These calculated values have been blurred a little, so none is exact.

Our approximate HSE06 estimate of the pairing energy (> 0 is attractive) for neutral pair from neutral constituents for a pair made of a F dopant on an O site and an As dopant on a Si site in low quartz (SiO2) (remark: the host may rearrange around F_O(0)) is 5.09 eV.
This section concerns a pair made of H in an interstitial position and an Al dopant on an Y site in C-type Y2O3, whose pairing energy (> 0 is attractive) for neutral pair from neutral constituents in approximate HSE06 is about 0.22 eV.
In the case of a pair made of a missing O atom and an Al dopant on a Hf site in ordered Hf0.5Zr0.5O2 (Pc, monoclinic, an ordered alloy), the pairing energy (> 0 is attractive) for neutral pair from neutral constituents from approximate HSE06 is about 3.40 eV.
In approximate HSE06, the pairing energy (> 0 is attractive) for neutral pair from neutral constituents associated with C on Ge's site next to interstitial H in diamond-cubic Ge (Fd-3m) is 1.96 eV.
In approximate HSE06, the pairing energy (> 0 is attractive) for neutral pair from neutral constituents associated with a pair made of a Mo dopant on an In site and a F dopant on an O site in cubic In2O3 is -0.1 eV.
